| Formula | Space group | System | Functional | Result |
|---|---|---|---|---|
| MoP2S2 | P3m1 | temperature: 300 | ML-r²SCAN+rVV10 | lattice contribution to the thermal conductivity at room temperature (directional average, single isotope per element, r2SCAN + BTE) 59 W/mK |
| Ag2In2GeS6 | Cc | at a temperature of 300 K | ML-r²SCAN | kL (no isotope scattering) 0.62 W/mK |
| TlLaS2 | R-3m | at 300 K | ML-r²SCAN+rVV10 | kL (no isotope scattering) 1.57 W/mK |
| Na3Mg2SbO6 | I222 | at a temperature of 300 K | ML-r²SCAN | kL (no isotope scattering) 6.4 W/mK |
| Li2CdCoTe4 | I-42m | - | ML-r²SCAN | lattice contribution to the thermal conductivity at room temperature (directional average, single isotope per element, r2SCAN + BTE) 2.92 W/mK |
| Ba2Zn7F18 | P-1 | at a temperature of 300 K | ML-r²SCAN+U | kL (no isotope scattering) 1.82 W/mK |
| ordered MgS0.5Se0.5 | P-4m2 | - | ML-r²SCAN | lattice contribution to the thermal conductivity at room temperature (directional average, single isotope per element, r2SCAN + BTE) 22.3 W/mK |
| ferric borate | R-3c | at a temperature of 300 K | ML-r²SCAN+U | kL (no isotope scattering) 17.3 W/mK |
| YAg5Te4 | P2/c | - | ML-r²SCAN | lattice contribution to the thermal conductivity at room temperature (directional average, single isotope per element, r2SCAN + BTE) 0.33 W/mK |
| Na2Sn2S3 | Cm | temperature: 300 | ML-r²SCAN+rVV10 | lattice contribution to the thermal conductivity at room temperature (directional average, single isotope per element, r2SCAN + BTE) 0.92 W/mK |
| K3Ca3ZnCu5Te8 | P2_1 | temperature: 300 | ML-r²SCAN | lattice contribution to the thermal conductivity at room temperature (directional average, single isotope per element, r2SCAN + BTE) 0.57 W/mK |
| OsS4 | P2_1/c | at a temperature of 300 K | ML-r²SCAN+rVV10 | kL (no isotope scattering) 8.6 W/mK |